Approximate values from a learned model for materials that may not exist (not calculations).

crystal; space group; theory; intraband plasma frequency [eV]
Ni3 S1; C2/m; ML-r2SCAN meta-GGA; 2.77
Sb1 Se2 Te3 U6; C2/m; ML-r2SCAN+rVV10; 1.63
Ba5 Ge9; Fdd2; ML-r2SCAN+rVV10; 1.22
Ag5 Al5 Mg6; P4/mmm; ML-r2SCAN meta-GGA; 5.94
Ca3Mg2Al7; R-3m; ML-r2SCAN meta-GGA; 4.84
Hf2Ta3CrIr18; R-3m; ML-r2SCAN meta-GGA; 4.18
Ti2Ga2NiPtRh2; C2/m; ML-r2SCAN meta-GGA; 2.55
Pd1 Rh1 Si6; Pm-3; ML-r2SCAN meta-GGA; 4.15
Au1 N1 Sr1 Th2; P4/mmm; ML-r2SCAN meta-GGA; 3.71
Re1 W2; I4/mmm; ML-r2SCAN meta-GGA; 7.29
MgIn2Sn6; C2/m; ML-r2SCAN meta-GGA; 5.92
Ca12 La4 N5 S3 Sb6; C2/m; ML-r2SCAN+rVV10; 1.51